Estimated by a model fitted to DFT

* beta-SiC, Mn_i–Cl_i complex: ML-estimated HSE06 (remark: shallow levels aren't counted) trap level E_t − E_v (+1/0) 1.9 eV
* bixbyite In2O3 (Ia-3, #206), Te_O–Li_In complex: surrogate HSE06 (remark: shallow levels aren't counted) trap level E_t − E_v (0/-2) 2.39 eV
* zircon-type ZrSiO4, W_Zr–Cd_Zr complex: ML-HSE06 (remark: shallow levels aren't counted) trap level E_t − E_v (0/-1) 3.63 eV
* β-Ga2O3, Ga_i–F_O complex: ML-HSE06 (remark: shallow levels aren't counted) trap level E_t − E_v (+2/0) 3.97 eV
* A-type La2O3, Li_i–C_La complex: ML-HSE06 (remark: shallow levels aren't counted) trap level E_t − E_v (+5/+4) 0.21 eV
* ferroelectric orthorhombic HfO2, Cu_i–S_O complex: estimated HSE06 (remark: shallow levels aren't counted) trap level E_t − E_v (+2/+1) 2.19 eV
* rutile SnO2, Ga_Sn–As_Sn complex: ML-HSE06 (remark: shallow levels aren't counted) trap level E_t − E_v (+1/0) 0.46 eV
* wurtzite GaN, Be_Ga–Ba_Ga complex: surrogate HSE06 (remark: shallow levels aren't counted) trap level E_t − E_v (0/-1) 1.13 eV
* α-Al2O3, Na_i–Ti_Al complex: estimated HSE06 (remark: shallow levels aren't counted) trap level E_t − E_v (+2/+1) 3.59 eV
* monoclinic ZnGaInO4 (P2/m, #10), Zn_i–Sn_Ga complex, compositionally ordered alloy: ML-estimated HSE06 (remark: shallow levels aren't counted) trap level E_t − E_v (+3/+1) 2.4 eV
* diamond-cubic Ge, K_Ge–As_Ge complex: ML-predicted HSE06 (remark: shallow levels aren't counted) trap level E_t − E_v (+1/0) 0.06 eV
* sinoite (Si2N2O), Ta_Si–P_Si complex: ML-estimated HSE06 (remark: shallow levels aren't counted) trap level E_t − E_v (0/-1) 5.05 eV
* diamond cubic Si (Fd-3m, #227), C_i–V_Si complex: surrogate HSE06 (remark: shallow levels aren't counted) trap level E_t − E_v (+1/0) 0.27 eV
* wurtzite ZnO, Ta_Zn–N_O complex: surrogate HSE06 (remark: shallow levels aren't counted) trap level E_t − E_v (+2/+1) 2.34 eV
* monoclinic ZrO2 (P21/c), Ba on Zr's site next to La on Zr's site: ML-predicted HSE06 (remark: shallow levels aren't counted) trap level E_t − E_v (-1/-3) 1.87 eV
* HfZrO4 (Pc), K on Hf's site next to W on Zr's site, an ordered alloy: ML-HSE06 (remark: shallow levels aren't counted) trap level E_t − E_v (-5/-6) 5.45 eV
* cubic Sc2O3 (Ia-3, #206), Na_i–Al_Sc complex: ML-predicted HSE06 (remark: shallow levels aren't counted) trap level E_t − E_v (+1/0) 5.3 eV
* anatase (TiO2), Be_i–Y_Ti complex: ML-HSE06 (remark: shallow levels aren't counted) trap level E_t − E_v (+2/+1) 0.78 eV